Calculated results with some random noise added

Q: What does approximate HSE06 give for the Al vacancy in wurtzite AlN (space group P63mc) (remark: v_Al can rearrange into a lower defect)?
A: The 0/-1 transition level relative to the CBM (downward) is 3.27 eV.

Q: What does approximate HSE06 give for Ga substituting for Si paired with a Fe_i interstitial in silicon?
A: The +1/0 level relative to the VBM is 0.04 eV.

Q: What does approximate HSE06 give for the Sn-on-Hf substitution next to the N interstitial in monoclinic HfO2 (space group P21/c) (remark: Sn_Hf–N_i(+5) may not be converged)?
A: The +5/+3 ionization level above the VBM is 0.55 eV.

Q: What does approximate HSE06 give for F on O's site next to N on O's site in rock-salt MgO?
A: The charge-neutral pair binding energy is 4.31 eV.

Q: What does approximate r2SCAN give for Sn in interstitial configuration in the +2 charge state in SiC (4H)?
A: The kinetic barrier to long-range diffusion (within the (0 0 1) plane) is 3.1 eV.

Task: estimate the approximate r2SCAN result for N_i in rock-salt TiC.
Answer: migration barrier (in all three dimensions) 3.07 eV

Task: estimate the approximate HSE06 result for the Si_In substitutional defect next to N occupying one O site in cubic In2O3 (remark: the host may rearrange around N_O–Si_In(+2)).
Answer: transition level above valence band (+2/0) 1.94 eV

Task: estimate the approximate HSE06 result for the O vacancy and one Ga atom in place of a host Sn atom side by side in rutile SnO2.
Answer: neutral-state association energy 3.29 eV

Task: estimate the approximate HSE06 result for a single Sc atom replacing Hf and the Si-on-Hf substitution on neighbouring sites in Hf0.5Zr0.5O2 in hafnia's polar orthorhombic form, with Hf and Zr in alternate (001) planes (remark: some electrons of Sc_Hf–Si_Hf(-2) may be the host's own).
Answer: complex binding energy for total charge -2 0.67 eV

Q: What does approximate HSE06 give for P on N's site next to a vacancy of N in wurtzite GaN (space group P63mc)?
A: The binding energy (positive if they attract) (between neutral defects) is 0.74 eV.

Task: estimate the approximate HSE06 result for the first-neighbour pair formed by substitutional Ta on the Zr site and the H_i defect in monoclinic ZrO2.
Answer: transition level for 0/-1 relative to the VBM 5.32 eV

Task: estimate the approximate r2SCAN result for mobile interstitial He with charge 0 in cubic BN.
Answer: migration barrier (in all three dimensions) 2.19 eV

Q: What does approximate r2SCAN give for Ni migration by the interstitial mechanism in Si2N2O (space group Cmc21) (orthorhombic, charge 0)?
A: The migration barrier (along [0 0 1]) is 0.66 eV.

Q: What does approximate HSE06 give for the nearest-neighbour pair of the Si_Ga substitutional defect and C substituting for As in In0.5Ga0.5As, with In and Ga in alternate (001) planes (the real alloy is mostly random) (remark: C_As–Si_Ga(0) can rearrange into a lower defect)?
A: The binding energy of the neutral pair is 1.3 eV.

Q: What does approximate HSE06 give for Cu atom at an interstitial site in the +2 charge state in CaF2 (space group Fm-3m) (fluorite-type, unpaired electrons: 1)?
A: The migration barrier (in all three dimensions) is 2.42 eV.

Task: estimate the approximate HSE06 result for Ga at a site normally held by Al immediately neighbouring an empty Al lattice site in theta-Al2O3 (remark: Ga_Al–v_Al(-3) may not be converged).
Answer: transition level above valence band (-2/-3) 2.55 eV

Task: estimate the approximate r2SCAN result for Au in interstitial configuration, q = -1 in La2O3 (space group P-3m1) (hexagonal) (remark: In r2SCAN a form with the displaced host atom further from the guest, or the host further rearranged, lies up to 0.2 eV below the lowest compact form).
Answer: migration enthalpy (within the (0 0 1) plane) 1.18 eV

Q: What does approximate HSE06 give for interstitial phosphorus diffusion in Ge (space group Fd-3m) (diamond-cubic, charge +1)?
A: The hopping barrier for long-range diffusion (in all three dimensions) is 0.92 eV.

Q: What does approximate HSE06 give for the In_Ga-V_Ga complex in β-Ga2O3 (remark: In_Ga–v_Ga(+1) can rearrange into a lower defect; In_Ga–v_Ga can rearrange into a lower defect; the host may rearrange around In_Ga–v_Ga(+1); v_Ga(+1) can rearrange into a lower defect; the host may rearrange around v_Ga(+1); v_Ga can rearrange into a lower defect)?
A: The fixed-charge binding energy for In_Ga(0) + v_Ga(+1) → In_Ga–v_Ga(+1) is -0.69 eV.

Q: What does approximate HSE06 give for the first-neighbour pair formed by one H atom in an interstitial position and the Zn_In substitutional defect in zinc-blende InP?
A: The binding energy (positive if they attract) (Zn_In(-1) + H_i(+1) → Zn_In–H_i(0)) is 0.67 eV.

Q: What does approximate HSE06 give for a nearest-neighbor pair of a missing Be atom and Li on the Be site in wurtzite BeO (space group P63mc) (remark: Li_Be–v_Be can rearrange into a lower defect)?
A: The transition level below conduction band (-2/-3) is 6.39 eV.

Task: estimate the approximate HSE06 result for a F interstitial beside Hf replacing an In atom in crystalline InGaZnO4, with Ga and Zn ordered in rows (remark: the host may rearrange around Hf_In–F_i(+1); Hf_In–F_i can rearrange into a lower defect; F_i can rearrange into a lower defect).
Answer: energy lowering upon pairing, Hf_In(+1) + F_i(0) → Hf_In–F_i(+1) 0.28 eV

Q: What does approximate HSE06 give for the nearest-neighbour configuration of substitutional La on the Sr site and F at a site normally held by O in tetragonal SrTiO3 (remark: sensitive to the host's soft mode; the perfect host can distort, which the reference lacks)?
A: The binding energy (positive if they attract) (between neutral defects) is 0.29 eV.

Q: What does approximate HSE06 give for substitutional N on the S site immediately neighbouring a vacancy left by a missing W atom in 2H-WS2?
A: The complex binding energy for total charge 0 is -0.3 eV.

Task: estimate the approximate HSE06 result for the first-neighbour pair formed by Zr on the Si sublattice and the Cu_i defect in α-quartz SiO2.
Answer: binding energy of the +1 complex 0.59 eV

Task: estimate the approximate HSE06 result for oxygen at a sulfur site paired with the sulfur vacancy in bulk 2H-MoS2.
Answer: E_B (neutral) 0.53 eV

Task: estimate the approximate HSE06 result for the first-neighbour pair formed by Al on the C sublattice and one B atom in place of a host C atom in diamond.
Answer: +1/0 thermodynamic level (from VBM) 0.44 eV

Task: estimate the approximate HSE06 result for Zr on Y's site next to interstitial H in bixbyite Y2O3.
Answer: binding energy (positive if they attract) (between neutral defects) 3.87 eV

Q: What does approximate HSE06 give for In_Cd + V_Cd complex in charge state -1 in zinc-blende CdTe?
A: The hopping barrier for long-range diffusion (in all three dimensions) is 1.49 eV.

Task: estimate the approximate HSE06 result for Si on Ga's site next to interstitial H in zinc-blende GaP.
Answer: equilibrium binding energy at the valence band's top -0.3 eV